Predictions of a model fitted to DFT for known or invented materials (not calculations).

Q: What does ML-r2SCAN on a learned potential's paths give for C migration by the vacancy mechanism in TaTi12Nb3C16 [P2/m] (path: the easiest)?
A: The migration energy is 3.7 eV.

Task: estimate the ML-r2SCAN on a learned potential's paths result for thallium vacancy hopping in thallium molybdenum oxide (Tl₄Mo₅O₁₇) [P1̄] (ion charge: 3, path: the easiest).
Answer: migration energy 0.7 eV

Task: estimate the ML-r2SCAN on a learned potential's paths result for oxygen vacancy hopping in lithium aluminum iron oxide (Li₂AlFeO₄) [P1̄] (ion charge: -2, path: the easiest).
Answer: migration energy 1.1 eV

Task: estimate the ML-r2SCAN on a learned potential's paths result for Er migration by the interstitial mechanism in ErFe2Ge2C [P4/mmm] (path: the easiest).
Answer: migration energy 1.2 eV

Q: What does ML-HSE06 on a learned potential's paths give for Biᵢ diffusion in bismuth ruthenium oxide (Bi₂RuO₅) [C2/c] (ion charge: 2, path: the easiest)?
A: The migration energy is 0.7 eV.

Q: What does ML-HSE06 on a learned potential's paths give for tellurium vacancy hopping in Rb₂PrTe₂I [P3̄m1] (ion charge: 2, path: the easiest)?
A: The migration energy is 1.4 eV.

Task: estimate the ML-r2SCAN on a learned potential's paths result for Oᵢ diffusion in gallium vanadium oxide (GaVO₄) [I4₁/amd] (path: the easiest).
Answer: migration energy 0.9 eV

Q: What does ML-r2SCAN+U on a learned potential's paths give for O migration by the vacancy mechanism in Li3Mg2FeO6 [C2/m] (charge: -2, path: the easiest)?
A: The migration energy is 1.3 eV.

Task: estimate the ML-r2SCAN on a learned potential's paths result for boron vacancy hopping in zirconium boride (ZrB₄) [Pnnm] (path: the easiest).
Answer: migration energy 0.8 eV

Q: What does ML-HSE06 on a learned potential's paths give for carbon vacancy hopping in C₁₂H₁₈N₈O₆ [P1̄] (ion charge: 2, path: the easiest)?
A: The migration energy is 1.1 eV.

Q: What does ML-r2SCAN on a learned potential's paths give for Csᵢ diffusion in cesium gallium selenide (CsGaSe₂) [I4̄2d] (ion charge: 2, path: the easiest)?
A: The migration energy is 0.1 eV.

Q: What does ML-r2SCAN on a learned potential's paths give for gallium vacancy hopping in Mg₃Zr₅ZnGa intermetallic [P6̄m2] (path: the easiest)?
A: The migration energy is 1.6 eV.

Task: estimate the ML-r2SCAN on a learned potential's paths result for gallium vacancy hopping in HfCo₆Ga₆ intermetallic [Immm] (path: the easiest).
Answer: migration energy 0.8 eV

Q: What does ML-r2SCAN on a learned potential's paths give for Sr migration by the vacancy mechanism in Sr2HfO4 [Pbam] (charge: 2, path: the easiest)?
A: The migration energy is 0.7 eV.

Task: estimate the ML-HSE06 on a learned potential's paths result for Cdᵢ diffusion in ordered Cd₀.₅Zn₀.₅Se [P4̄m2] (ion charge: 2, path: the easiest).
Answer: migration energy 0.5 eV

Q: What does ML-HSE06 on a learned potential's paths give for Gd migration by the vacancy mechanism in CaGdLuO4 [Imma] (charge: 2, path: the easiest)?
A: The migration energy is 2.3 eV.